Estimates for ideal, clean interfaces

[ML-predicted r2SCAN+rVV10] Co₂AlSi₂(011̄1) [P3̄m1]/Nb₂O₅(100) [C2/c] stack (remark: this method failed a lab check: work of separation): work of separation = 1.32 J/m²
[ML-predicted r2SCAN+rVV10] AgMg(110)/N-ended antiperovskite-type Ti₃AlN(001) (remark: this method has passed no lab check, and failed one on pairs that react): work of separation = 1.92 J/m²
[ML-predicted r2SCAN+rVV10] Fe₃Al₂Si₄(010) [Cmcm]/Lu₂Sn₂O₇(110) [Fd3̄m] stack (remark: this method failed a lab check: work of separation): work of separation = 2.53 J/m²
[ML-predicted r2SCAN+rVV10] Nb(110)/rock salt-type NbC(110) (remark: this method has passed no lab check, and failed one on pairs that react): work of separation = 5 J/m²
[ML-predicted r2SCAN+rVV10] R-3c Ni3C(11-23) on P63/mmc Co(0001): work of separation = 4.38 J/m²
[ML-predicted r2SCAN+rVV10] Pt(110) [Fm3̄m]/SrHg(111) [Pm3̄m] stack: work of separation = 3.17 J/m²
[ML-predicted r2SCAN+rVV10] Pm-3m TmIn3(100) on Fm-3m YSb(100): work of separation = 1.6 J/m²
[ML-predicted r2SCAN+rVV10] MoSi₂(110) [I4/mmm]/Mo₂C(010) [Pbcn] stack: work of separation = 4.42 J/m²
[ML-predicted r2SCAN+rVV10] P6/mmm TaB2(10-11) on P42/mnm GeO2(110) (remark: this method failed a lab check: work of separation): work of separation = 1.24 J/m²
[ML-predicted r2SCAN+rVV10] Sn(100) [I4₁/amd]/BeSe(110) [F4̄3m] stack (remark: this method failed a lab check: work of separation): work of separation = 0.34 J/m²
[ML-predicted r2SCAN+rVV10] ScNi₂(100) [Fd3̄m]/VP(101̄0) [P6₃/mmc] stack: work of separation = 3.35 J/m²
[ML-predicted r2SCAN+rVV10] Cmce Ga(111) on P63/mmc C(0001): work of separation = 0.37 J/m²